The numbers that follow are not calculations or measurements: all are machine-learned estimates of what the specified method would give. Some random noise has been added.

Question: For the Ag-Pd pair (Ag_Ge–Pd_i) in α-germanium, what is the pairing energy (neutral pair from neutral constituents, energy cost of separating the pair) in surrogate HSE06 hybrid DFT? Answer: about 1.6 eV.
Applied to a defect pair of vanadium at the Si position and an interstitial Co atom in zinc blende Si0.5Ge0.5 (an ordered alloy), surrogate HSE06 hybrid DFT gives the pair binding energy (neutral pair from neutral constituents, energy released on pairing) as 1.2 eV.
Property: total binding energy; system: the vacancy-centred AsTe3V cluster in diamond-cubic Ge (Fd-3m) (remark: all defects neutral); surrogate HSE06 hybrid DFT value: 8.5 eV.
Our surrogate HSE06 hybrid DFT estimate of the binding energy for neutral pair from neutral constituents (> 0 is attractive) for interstitial Co next to interstitial Ni in diamond cubic Si (Fd-3m) is 1.2 eV.
The predicted capture energy (drop in energy on adding one neutral interstitial to the neutral cluster) for one Pd atom in an interstitial position attached to a dopant-vacancy complex of composition P4V in diamond-cubic Ge, using surrogate HSE06 hybrid DFT, is about 3.3 eV.
The surrogate HSE06 hybrid DFT functional places the complex binding energy (positive if bound) for neutral defects for an arsenic–palladium defect pair (AsGe–PdSi) in zinc-blende Si0.5Ge0.5 (F-43m, modeled as an ordered alloy) at 1.77 eV.
According to surrogate HSE06 hybrid DFT, the Eb (energy released on pairing) for neutral defects for La_Si-Taᵢ in diamond cubic Si equals 2.32 eV.
Applied to the Cr–Co complex (Cr_i–Co_i) in zinc-blende SiGe (F-43m, alloy in an ordered configuration), surrogate HSE06 hybrid DFT gives the binding energy of the complex for neutral pair from neutral constituents (isolated defects minus complex) as 1.2 eV.
Our surrogate HSE06 hybrid DFT estimate of the binding energy Eb (neutral pair from neutral constituents, > 0 is attractive) for Mn_Si-O_Si in zinc-blende SiGe (an ordered alloy) is 1.5 eV.
With exchange and correlation described by surrogate HSE06 hybrid DFT, the association energy (energy released on pairing) for neutral defects for Re on Si's site next to S on Ge's site in zinc-blende SiGe (F-43m, an ordered alloy) is 2.2 eV.
We consider the complex formed by phosphorus on the germanium site and sulfur at an interstitial site (P_{Ge}–S_{i}) in zinc-blende Si0.5Ge0.5 (#216, ordered alloy), for which the surrogate HSE06 hybrid DFT binding energy (positive if they attract) (between neutral defects) is 0.7 eV.
We consider interstitial Fe bound to a vacant site bordered by three Si in substitutional positions in diamond-cubic Ge (Fd-3m) (remark: all defects neutral), for which the surrogate HSE06 hybrid DFT interstitial trapping energy is 4.55 eV.
The surrogate HSE06 hybrid DFT data give the total binding energy for a dopant-vacancy complex of composition BiN3V in Ge (remark: all defects neutral) as about 7.0 eV.
Note on H on Ge's site next to Sr on Ge's site in zinc-blende SiGe (F-43m, an ordered alloy): association energy (> 0 is attractive) for neutral defects with surrogate HSE06 hybrid DFT is 2.6 eV.
